Predictions of a model fitted to DFT for known or invented materials (not simulated directly):

We ran ML-r2SCAN with HSE06 band edges on AuIn2 on top of GaN(0001) (remark: this method failed a lab check) and found that its n-type Schottky barrier is 0.71 eV.
When Yb on 6H-SiC(000-1) is calculated with ML-r2SCAN with HSE06 band edges (remark: this method failed a lab check), the n-type Schottky barrier is 2.00 eV.
When Ir2P on top of BAs(110) is calculated with ML-r2SCAN with HSE06 band edges (remark: this method failed a lab check), the n-type Schottky barrier is 1.38 eV.
When WB2 on β-Ga2O3(100) is calculated with ML-r2SCAN with HSE06 band edges (remark: this method failed a lab check), the n-type Schottky barrier is 0.27 eV.